Approximate values from a learned model for real and hypothetical materials:

Cu$_{15}$TaNb$_4$S$_{20}$ (copper tantalum niobium sulfide) in #111, Cu-on-Ta antisite defect, at the chemical potential limit most favorable to the defect by ML-r²SCAN+rVV10 with HSE06 band edges (remark: further charges may be stable) → defect formation energy at mid-gap 1.2 eV
Sr2CaO3 in Fddd, interstitial H by an ML model of the study of a defect (r²SCAN, against HSE06's band edges) (remark: further charges may be stable) → E$_f$(defect) at E$_F$ = (E$_V$ + E$_C$)/2 for the most favorable chemical potentials 1.1 eV
TlSnSe$_3$ (thallium tin selenide) in #2, native Sn interstitial, at the chemical potential limit most favorable to the defect by ML-r²SCAN with HSE06 band edges (remark: further charges may be stable) → defect formation energy at mid-gap 0.7 eV
MgHgBe$_2$Se$_4$ (magnesium mercury beryllium selenide) in #121, Li substitutional on Mg, at the chemical potential limit most favorable to the defect by ML-r²SCAN+rVV10 with HSE06 band edges (remark: further charges may be stable) → defect formation energy at mid-gap -0.1 eV
BaZn(CO$_3$)F$_2$ in #176, N substitutional on O, at the chemical potential limit most favorable to the defect by ML-r²SCAN with HSE06 band edges (remark: further charges may be stable) → defect formation energy at mid-gap 2.4 eV
Be3WN4 in Pmn21, interstitial W, in the growth that favours it most by ML-r²SCAN with HSE06 band edges (remark: further charges may be stable) → defect formation energy at mid-gap 7.1 eV
CsNa$_2$Sb (cesium sodium antimonide) in #225, missing Sb atom, at the chemical potential limit most favorable to the defect by ML-r²SCAN+rVV10 with HSE06 band edges (remark: further charges may be stable) → defect formation energy at mid-gap 0.8 eV
LaPS$_4$ in #142, O substitutional on S, at the chemical potential limit most favorable to the defect by ML-r²SCAN+rVV10 with HSE06 band edges (remark: further charges may be stable) → defect formation energy at mid-gap 0.5 eV
Y$_2$ZnAs$_2$Se in #166, missing Y atom, at the chemical potential limit most favorable to the defect by ML-r²SCAN+rVV10 with HSE06 band edges (remark: further charges may be stable) → defect formation energy at mid-gap 2.5 eV
BaHf(PO$_4$)$_2$ in #12, K substitutional on Ba, at the chemical potential limit most favorable to the defect by ML-r²SCAN with HSE06 band edges (remark: further charges may be stable) → defect formation energy at mid-gap -0.5 eV
HfSnO$_4$ (hafnium tin oxide) in #65, native O interstitial by an ML model of the study of a defect (r²SCAN, against HSE06's band edges) (remark: further charges may be stable) → E$_f$(defect) at E$_F$ = (E$_V$ + E$_C$)/2 for the most favorable chemical potentials 3.2 eV
BaRh$_2$Ge$_4$S$_6$ in #61, N substitutional on S, at the chemical potential limit most favorable to the defect by ML-r²SCAN with HSE06 band edges (remark: further charges may be stable) → defect formation energy at mid-gap 1.8 eV
orthorhombic MgSiTe₂ in Pna2₁, antisite Si on the Te sublattice (Si_{Te}), under the most favorable growth conditions for the defect by ML-r²SCAN with HSE06 band edges (remark: further charges may be stable) → defect formation energy at mid-gap 2.1 eV
KHfS$_2$F in #11, N substitutional on S, at the chemical potential limit most favorable to the defect by ML-r²SCAN with HSE06 band edges (remark: further charges may be stable) → defect formation energy at mid-gap 1.3 eV
lithium metavanadate (LiVO$_3$) in #161, Ir substitutional on vanadium, at the chemical potential limit most favorable to the defect by ML-r²SCAN with HSE06 band edges (remark: further charges may be stable) → defect formation energy at mid-gap 1.3 eV
copper(I) sulfate (Cu$_2$SO$_4$) in #141, Cu-on-S antisite defect, at the chemical potential limit most favorable to the defect by ML-r²SCAN with HSE06 band edges (remark: further charges may be stable) → defect formation energy at mid-gap 1.4 eV
gallium oxide (Ga$_2$O$_3$) in #167, Be substitutional on Ga by an ML model of the study of a defect (r²SCAN, against HSE06's band edges, with one trapped carrier's self-interaction removed) (remark: further charges may be stable) → E$_f$(defect) at E$_F$ = (E$_V$ + E$_C$)/2 for the most favorable chemical potentials 1.6 eV
In7AlP8 in F-43m, P vacancy, in the growth that favours it most by ML-r²SCAN with HSE06 band edges (remark: further charges may be stable) → defect formation energy at mid-gap 1.8 eV
Ba$_3$InSe$_4$Br in #140, Ag interstitial, at the chemical potential limit most favorable to the defect by ML-r²SCAN+rVV10 with HSE06 band edges (remark: further charges may be stable) → defect formation energy at mid-gap 1.1 eV
ScAl7Te16O44 in P1, Pb on Al's site, in the growth that favours it most by ML-r²SCAN+rVV10 with HSE06 band edges (remark: further charges may be stable) → defect formation energy at mid-gap 1.3 eV
K$_2$InSiGe$_2$Se$_4$ in #166, missing Si atom, at the chemical potential limit most favorable to the defect by ML-r²SCAN+rVV10 with HSE06 band edges (remark: further charges may be stable) → defect formation energy at mid-gap 1.7 eV
calcium zirconium sulfide (CaZrS$_3$) in #62, O substitutional on S, at the chemical potential limit most favorable to the defect by ML-r²SCAN with HSE06 band edges (remark: further charges may be stable) → defect formation energy at mid-gap 0.9 eV
Li$_3$InO$_3$ (lithium indium oxide) in #148, H interstitial by an ML model of the study of a defect (r²SCAN+rVV10, against HSE06's band edges) (remark: further charges may be stable) → E$_f$(defect) at E$_F$ = (E$_V$ + E$_C$)/2 for the most favorable chemical potentials 0.7 eV
Zr$_2$ON$_2$ in #12, Pb substitutional on Zr by an ML model of the study of a defect (r²SCAN, against HSE06's band edges) (remark: further charges may be stable) → E$_f$(defect) at E$_F$ = (E$_V$ + E$_C$)/2 for the most favorable chemical potentials 4.0 eV
CuZnBeGaS$_4$ in #17, N substitutional on S by an ML model of the study of a defect (r²SCAN+rVV10, against HSE06's band edges) (remark: further charges may be stable) → E$_f$(defect) at E$_F$ = (E$_V$ + E$_C$)/2 for the most favorable chemical potentials 1.6 eV
Cd$_4$BeSe$_5$ (cadmium beryllium selenide) in #82, F substitutional on Se, at the chemical potential limit most favorable to the defect by ML-r²SCAN with HSE06 band edges (remark: further charges may be stable) → defect formation energy at mid-gap 1.5 eV
Ba$_2$Al$_2$O$_5$ (barium aluminum oxide) in #46, K substitutional on Ba, at the chemical potential limit most favorable to the defect by ML-r²SCAN with HSE06 band edges (remark: further charges may be stable) → defect formation energy at mid-gap -0.5 eV
Mg$_5$TeN$_4$ in #119, missing N atom, at the chemical potential limit most favorable to the defect by ML-r²SCAN+rVV10 with HSE06 band edges (remark: further charges may be stable) → defect formation energy at mid-gap 0.8 eV
La25GaO39 in P1, I on O's site, in the growth that favours it most by ML-r²SCAN with HSE06 band edges (remark: further charges may be stable) → defect formation energy at mid-gap 1.6 eV
AlInSeS in #9, In-on-Al antisite defect, at the chemical potential limit most favorable to the defect by ML-r²SCAN with HSE06 band edges (remark: further charges may be stable) → defect formation energy at mid-gap 0.6 eV
tin monosulfide (SnS) in #63, H interstitial by an ML model of the study of a defect (r²SCAN+rVV10, against HSE06's band edges) (remark: further charges may be stable) → E$_f$(defect) at E$_F$ = (E$_V$ + E$_C$)/2 for the most favorable chemical potentials 1.5 eV
germanium phosphide (GeP) in #12, H interstitial by an ML model of the study of a defect (r²SCAN+rVV10, against HSE06's band edges) (remark: further charges may be stable) → E$_f$(defect) at E$_F$ = (E$_V$ + E$_C$)/2 for the most favorable chemical potentials 1.5 eV